Machine-learning estimates, not calculations

ThRh3(110) deposited on ilmenite-type CaSnO3(10-14)
functional: ML-estimated r²SCAN+rVV10
remark: this method failed a lab check: work of separation
work per unit area to separate the interface into two free surfaces: 2.39 J/m²

Sb2Se3(100) deposited on KH(100)
functional: ML-estimated r²SCAN+rVV10
work per unit area to separate the interface into two free surfaces: 0.25 J/m²

Al(111) deposited on TiNiSn(100)
functional: ML-estimated r²SCAN+rVV10
remark: this method failed a lab check: work of separation
work per unit area to separate the interface into two free surfaces: 2.56 J/m²

Pm-3n Nb3Au(110) on R-3m LiPb(11-20)
functional: ML-estimated r²SCAN+rVV10
work per unit area to separate the interface into two free surfaces: 2.39 J/m²

CoAl(110) deposited on orthorhombic BaTiO3(100)
functional: ML-estimated r²SCAN+rVV10
remark: this method failed a lab check: work of separation
work per unit area to separate the interface into two free surfaces: 1.96 J/m²

Pm-3m TmIn3(111) on Pnma TiSi(001)
functional: ML-estimated r²SCAN+rVV10
work per unit area to separate the interface into two free surfaces: 2.04 J/m²

Nb3Au(110) deposited on Gd2Ti2O7(110)
functional: ML-estimated r²SCAN+rVV10
remark: this method failed a lab check: work of separation
work per unit area to separate the interface into two free surfaces: 2.15 J/m²

Ni2Ge(001) deposited on SrTiO3(100)
functional: ML-estimated r²SCAN+rVV10
remark: this method failed a lab check: work of separation
work per unit area to separate the interface into two free surfaces: 1.77 J/m²

TiO2-ended SrTiO3(001)/CoAl(110) interface
functional: ML-estimated r²SCAN+rVV10
remark: this method failed a lab check: a work of adhesion's change between two substrates
reversible work per unit area to separate the interface into two free surfaces: 1.48 J/m²

TiB(001) deposited on InP(100)
functional: ML-estimated r²SCAN+rVV10
remark: this method failed a lab check: work of separation
work per unit area to separate the interface into two free surfaces: 3.15 J/m²

Pnma Fe3C(010) on P6322 Ni3N(0001)
functional: ML-estimated r²SCAN+rVV10
work per unit area to separate the interface into two free surfaces: 4.7 J/m²

Zr2Ni(211) deposited on MgCu2(110)
functional: ML-estimated r²SCAN+rVV10
work per unit area to separate the interface into two free surfaces: 3.2 J/m²

P6/mmm ZrB2(11-20) on I-42m Zr3GeO8(001)
functional: ML-estimated r²SCAN+rVV10
remark: this method failed a lab check: work of separation
work per unit area to separate the interface into two free surfaces: 2.02 J/m²

YPt2(100) deposited on Ti2C(100)
functional: ML-estimated r²SCAN+rVV10
work per unit area to separate the interface into two free surfaces: 3.19 J/m²

bcc W(110) deposited on SrPd5(0001)
functional: ML-estimated r²SCAN+rVV10
work per unit area to separate the interface into two free surfaces: 5.06 J/m²

VB2(10-12) deposited on TiRu(100)
functional: ML-estimated r²SCAN+rVV10
work per unit area to separate the interface into two free surfaces: 5.45 J/m²

RbNdS2(10-14) deposited on BaMgF4(010)
functional: ML-estimated r²SCAN+rVV10
work per unit area to separate the interface into two free surfaces: 0.66 J/m²

I-4 ZnIn2Se4(100) on Fm-3m CaSe(100)
functional: ML-estimated r²SCAN+rVV10
work per unit area to separate the interface into two free surfaces: 0.26 J/m²

Fe(110) deposited on K2SiF6(110)
functional: ML-estimated r²SCAN+rVV10
remark: this method failed a lab check: work of separation
work per unit area to separate the interface into two free surfaces: 0.4 J/m²

I4/mcm Pt3Ge(211) on R-3m B13C2(01-15)
functional: ML-estimated r²SCAN+rVV10
work per unit area to separate the interface into two free surfaces: 3.68 J/m²

Cr(110) deposited on LiRhO2(10-14)
functional: ML-estimated r²SCAN+rVV10
remark: this method failed a lab check: work of separation
work per unit area to separate the interface into two free surfaces: 4.18 J/m²

Cs(100) deposited on NbC(100)
functional: ML-estimated r²SCAN+rVV10
work per unit area to separate the interface into two free surfaces: 0.56 J/m²

Nb5B6(010) deposited on HfB2(10-11)
functional: ML-estimated r²SCAN+rVV10
work per unit area to separate the interface into two free surfaces: 4.12 J/m²

TmIn3(111) deposited on TiW(111) [bcc (111)]
functional: ML-estimated r²SCAN+rVV10
work per unit area to separate the interface into two free surfaces: 3.03 J/m²

Nb3B2(110) deposited on Y3Ge5(010)
functional: ML-estimated r²SCAN+rVV10
work per unit area to separate the interface into two free surfaces: 2.84 J/m²

ZrTe3(001) deposited on CdGeAs2(110)
functional: ML-estimated r²SCAN+rVV10
remark: this method failed a lab check: work of separation
work per unit area to separate the interface into two free surfaces: 0.25 J/m²

Fm-3m Co(111) on P-6m2 InSe(0001)
functional: ML-estimated r²SCAN+rVV10
remark: this method failed a lab check: work of separation
work per unit area to separate the interface into two free surfaces: 1.01 J/m²

SrBi2O4(100) deposited on Cu2CdSiTe4(103)
functional: ML-estimated r²SCAN+rVV10
work per unit area to separate the interface into two free surfaces: 0.37 J/m²

YB12(110) deposited on Si3Ge(110) [diamond structure (100)]
functional: ML-estimated r²SCAN+rVV10
remark: this method failed a lab check: work of separation
work per unit area to separate the interface into two free surfaces: 2.45 J/m²

ScGe(010) deposited on V2GaC(10-10)
functional: ML-estimated r²SCAN+rVV10
work per unit area to separate the interface into two free surfaces: 1.53 J/m²

Fm-3m Cu(111) on Fm-3m Ag(100)
functional: ML-estimated r²SCAN+rVV10
work per unit area to separate the interface into two free surfaces: 2.6 J/m²

PdAs2(110) deposited on NbP(001)
functional: ML-estimated r²SCAN+rVV10
work per unit area to separate the interface into two free surfaces: 3.16 J/m²